Task: estimate the ML-HSE06 with spin–orbit coupling result for MgS0.125Se0.875/InP on InP(001) (remark: this method failed a lab check).
Answer: valence band discontinuity ΔEv (positive if higher in MgS₀.₁₂₅Se₀.₈₇₅) -1.4 eV

Q: What does ML-HSE06 with spin–orbit coupling give for the interface of In₀.₂₅Al₀.₅₆₂₅Ga₀.₁₈₇₅N with Al₀.₈₁₂₅In₀.₁₈₇₅N (substrate: GaN(0001)) (remark: this method failed a lab check)?
A: The valence band discontinuity ΔEv (positive if higher in In₀.₂₅Al₀.₅₆₂₅Ga₀.₁₈₇₅N) is 0.2 eV.

Task: estimate the ML-HSE06 with spin–orbit coupling result for In0.3125Ga0.6875As/In0.375Al0.5Ga0.125As on InP(001) (remark: this method failed a lab check).
Answer: valence band discontinuity ΔEv (positive if higher in In₀.₃₁₂₅Ga₀.₆₈₇₅As) 0.3 eV

Task: estimate the ML-HSE06 with spin–orbit coupling result for the interface of InSb with In₀.₈₇₅Al₀.₁₂₅As₀.₅Sb₀.₅ (substrate: GaSb(001)) (remark: this method failed a lab check).
Answer: valence band discontinuity ΔEv (positive if higher in InSb) 0.5 eV

Q: What does ML-HSE06 with spin–orbit coupling give for the interface of AlP with GaSb₀.₈₁₂₅As₀.₁₈₇₅ (substrate: CdSe₀.₆₈₇₅Te₀.₃₁₂₅(110)) (remark: this method failed a lab check)?
A: The valence band discontinuity ΔEv (positive if higher in AlP) is -1.0 eV.

Q: What does ML-HSE06 with spin–orbit coupling give for the interface of InP₀.₈₁₂₅As₀.₁₈₇₅ with Ga₀.₃₁₂₅In₀.₆₈₇₅As (substrate: GaSb(001)) (remark: this method failed a lab check)?
A: The valence band discontinuity ΔEv (positive if higher in InAs₀.₁₈₇₅P₀.₈₁₂₅) is -0.3 eV.

Task: estimate the ML-HSE06 with spin–orbit coupling result for the interface of GaAs with In₀.₅₆₂₅Al₀.₃₁₂₅Ga₀.₁₂₅P (substrate: In₀.₁₂₅Ga₀.₈₇₅As(001)) (remark: this method failed a lab check).
Answer: valence band discontinuity ΔEv (positive if higher in GaAs) 0.6 eV

Q: What does ML-HSE06 with spin–orbit coupling give for the interface of In₀.₆₈₇₅Ga₀.₃₁₂₅As₀.₄₃₇₅P₀.₅₆₂₅ with CdS₀.₆₂₅Se₀.₁₈₇₅Te₀.₁₈₇₅ (substrate: InP(001)) (remark: this method failed a lab check)?
A: The valence band discontinuity ΔEv (positive if higher in In₀.₆₈₇₅Ga₀.₃₁₂₅As₀.₄₃₇₅P₀.₅₆₂₅) is 0.5 eV.

Task: estimate the ML-HSE06 with spin–orbit coupling result for In0.5625Al0.1875Ga0.25As/In0.875Al0.125As0.375P0.625 on InP(001) (remark: this method failed a lab check).
Answer: valence band discontinuity ΔEv (positive if higher in In₀.₅₆₂₅Al₀.₁₈₇₅Ga₀.₂₅As) 0.2 eV

Task: estimate the ML-HSE06 with spin–orbit coupling result for the interface of Ga₀.₄₃₇₅Al₀.₅₆₂₅As with Al₀.₈₇₅In₀.₁₂₅As (substrate: GaAs(001)) (remark: this method failed a lab check).
Answer: valence band discontinuity ΔEv (positive if higher in Al₀.₅₆₂₅Ga₀.₄₃₇₅As) 0.1 eV

Q: What does ML-HSE06 with spin–orbit coupling give for In0.5Al0.5As0.875P0.125/Al0.3125Ga0.6875As0.4375Sb0.5625 on In0.625Al0.375As(001) (remark: this method failed a lab check)?
A: The valence band discontinuity ΔEv (positive if higher in In₀.₅Al₀.₅As₀.₈₇₅P₀.₁₂₅) is -0.6 eV.

Task: estimate the ML-HSE06 with spin–orbit coupling result for the interface of InAs with Al₀.₉₃₇₅Ga₀.₀₆₂₅As₀.₄₃₇₅Sb₀.₅₆₂₅ (substrate: GaSb(001)) (remark: this method failed a lab check).
Answer: valence band discontinuity ΔEv (positive if higher in InAs) -0.1 eV

Q: What does ML-HSE06 with spin–orbit coupling give for the interface of GaSb₀.₄₃₇₅As₀.₅₆₂₅ with Sn₀.₁₂₅Ge₀.₈₇₅ (substrate: GaAs₀.₁₂₅P₀.₈₇₅(110)) (remark: this method failed a lab check)?
A: The valence band discontinuity ΔEv (positive if higher in GaAs₀.₅₆₂₅Sb₀.₄₃₇₅) is -0.3 eV.

Q: What does ML-HSE06 with spin–orbit coupling give for the interface of Ga₀.₁₈₇₅Al₀.₈₁₂₅P with In₀.₁₂₅Al₀.₇₅Ga₀.₁₂₅P (substrate: GaP(110)) (remark: this method failed a lab check)?
A: The valence band discontinuity ΔEv (positive if higher in Al₀.₈₁₂₅Ga₀.₁₈₇₅P) is -0.1 eV.

Q: What does ML-HSE06 with spin–orbit coupling give for the interface of Cd₀.₉₃₇₅Zn₀.₀₆₂₅Te with CdTe₀.₈₁₂₅Se₀.₁₈₇₅ (substrate: CdTe(001)) (remark: this method failed a lab check)?
A: The valence band discontinuity ΔEv (positive if higher in Zn₀.₀₆₂₅Cd₀.₉₃₇₅Te) is 0.0 eV.

Task: estimate the ML-HSE06 with spin–orbit coupling result for the interface of Ge₀.₁₈₇₅Si₀.₈₁₂₅ with Ge₀.₄₀₆₂₅Si₀.₅₉₃₇₅ (substrate: Ge(110)) (remark: this method failed a lab check).
Answer: valence band discontinuity ΔEv (positive if higher in Si₀.₈₁₂₅Ge₀.₁₈₇₅) -0.1 eV

Q: What does ML-HSE06 with spin–orbit coupling give for In0.125Al0.875As/MgS0.625Se0.375 on GaAs0.375P0.625(001) (remark: this method failed a lab check)?
A: The valence band discontinuity ΔEv (positive if higher in In₀.₁₂₅Al₀.₈₇₅As) is 1.9 eV.

Q: What does ML-HSE06 with spin–orbit coupling give for In0.25Ga0.75As0.0625Sb0.9375/In0.875Ga0.125As on InAs(001) (remark: this method failed a lab check)?
A: The valence band discontinuity ΔEv (positive if higher in In₀.₂₅Ga₀.₇₅As₀.₀₆₂₅Sb₀.₉₃₇₅) is 0.6 eV.

Task: estimate the ML-HSE06 with spin–orbit coupling result for the interface of GaSb with In₀.₆₂₅Ga₀.₃₇₅As₀.₅Sb₀.₅ (substrate: InP(001)) (remark: this method failed a lab check).
Answer: valence band discontinuity ΔEv (positive if higher in GaSb) 0.2 eV

Q: What does ML-HSE06 with spin–orbit coupling give for the interface of Ga₀.₄₃₇₅In₀.₅₆₂₅As with AlSb (substrate: GaSb(110)) (remark: this method failed a lab check)?
A: The valence band discontinuity ΔEv (positive if higher in In₀.₅₆₂₅Ga₀.₄₃₇₅As) is -0.1 eV.

Q: What does ML-HSE06 with spin–orbit coupling give for the interface of GaSb with Al₀.₆₂₅In₀.₃₇₅P (substrate: GaSb(001)) (remark: this method failed a lab check)?
A: The valence band discontinuity ΔEv (positive if higher in GaSb) is 0.9 eV.

Task: estimate the ML-HSE06 with spin–orbit coupling result for the interface of Ga₀.₄₃₇₅Al₀.₅₆₂₅As with In₀.₁₂₅Ga₀.₈₇₅As₀.₂₅P₀.₇₅ (substrate: Ge(110)) (remark: this method failed a lab check).
Answer: valence band discontinuity ΔEv (positive if higher in Al₀.₅₆₂₅Ga₀.₄₃₇₅As) 0.0 eV

Task: estimate the ML-HSE06 with spin–orbit coupling result for the interface of In₀.₈₁₂₅Ga₀.₁₈₇₅As₀.₈₁₂₅P₀.₁₈₇₅ with In₀.₂₅Al₀.₇₅P₀.₄₃₇₅Sb₀.₅₆₂₅ (substrate: AlAs₀.₅₅Sb₀.₄₅(001)) (remark: this method failed a lab check).
Answer: valence band discontinuity ΔEv (positive if higher in In₀.₈₁₂₅Ga₀.₁₈₇₅As₀.₈₁₂₅P₀.₁₈₇₅) -0.1 eV

Task: estimate the ML-HSE06 with spin–orbit coupling result for the interface of AlSb with In₀.₃₁₂₅Al₀.₆₈₇₅As₀.₅₆₂₅Sb₀.₄₃₇₅ (substrate: In₀.₂₅Al₀.₇₅Sb(110)) (remark: this method failed a lab check).
Answer: valence band discontinuity ΔEv (positive if higher in AlSb) 0.0 eV

Task: estimate the ML-HSE06 with spin–orbit coupling result for the interface of Si₀.₄₆₈₇₅Ge₀.₅Sn₀.₀₃₁₂₅ with Ge₀.₂₁₈₇₅Si₀.₇₈₁₂₅ (substrate: Si₀.₇₅Ge₀.₂₅(001)) (remark: this method failed a lab check).
Answer: valence band discontinuity ΔEv (positive if higher in Si₀.₄₆₈₇₅Ge₀.₅Sn₀.₀₃₁₂₅) 0.4 eV

Task: estimate the ML-HSE06 with spin–orbit coupling result for the interface of In₀.₅₆₂₅Al₀.₄₃₇₅As₀.₄₃₇₅P₀.₅₆₂₅ with Al₀.₅Ga₀.₅As₀.₃₇₅Sb₀.₆₂₅ (substrate: InP(001)) (remark: this method failed a lab check).
Answer: valence band discontinuity ΔEv (positive if higher in In₀.₅₆₂₅Al₀.₄₃₇₅As₀.₄₃₇₅P₀.₅₆₂₅) -0.7 eV

Q: What does ML-HSE06 with spin–orbit coupling give for In0.1875Al0.0625Ga0.75As/Al0.375Ga0.625As0.8125P0.1875 on GaAs(110) (remark: this method failed a lab check)?
A: The valence band discontinuity ΔEv (positive if higher in In₀.₁₈₇₅Al₀.₀₆₂₅Ga₀.₇₅As) is 0.3 eV.

Task: estimate the ML-HSE06 with spin–orbit coupling result for In0.375Ga0.625As0.875Sb0.125/In0.875Ga0.125P on InP(001) (remark: this method failed a lab check).
Answer: valence band discontinuity ΔEv (positive if higher in In₀.₃₇₅Ga₀.₆₂₅As₀.₈₇₅Sb₀.₁₂₅) 0.6 eV

Q: What does ML-HSE06 with spin–orbit coupling give for CdS0.8125Se0.1875/In0.6875Al0.25Ga0.0625As on InP(110) (remark: this method failed a lab check)?
A: The valence band discontinuity ΔEv (positive if higher in CdS₀.₈₁₂₅Se₀.₁₈₇₅) is -1.2 eV.

Task: estimate the ML-HSE06 with spin–orbit coupling result for the interface of Zn₀.₅₆₂₅Mg₀.₄₃₇₅S₀.₆₈₇₅Se₀.₃₁₂₅ with Sn₀.₁₂₅Ge₀.₈₇₅ (substrate: AlAs₀.₅P₀.₅(001)) (remark: this method failed a lab check).
Answer: valence band discontinuity ΔEv (positive if higher in Zn₀.₅₆₂₅Mg₀.₄₃₇₅S₀.₆₈₇₅Se₀.₃₁₂₅) -2.4 eV

Task: estimate the ML-HSE06 with spin–orbit coupling result for the interface of Al₀.₇₅In₀.₂₅N with Al₀.₈₇₅In₀.₁₂₅N (substrate: GaN(101̄0)) (remark: this method failed a lab check).
Answer: valence band discontinuity ΔEv (positive if higher in In₀.₂₅Al₀.₇₅N) 0.2 eV

Task: estimate the ML-HSE06 with spin–orbit coupling result for the interface of In₀.₆₈₇₅Ga₀.₃₁₂₅As₀.₅P₀.₅ with Al₀.₅Ga₀.₅As₀.₂₅Sb₀.₇₅ (substrate: InP(001)) (remark: this method failed a lab check).
Answer: valence band discontinuity ΔEv (positive if higher in In₀.₆₈₇₅Ga₀.₃₁₂₅As₀.₅P₀.₅) -0.6 eV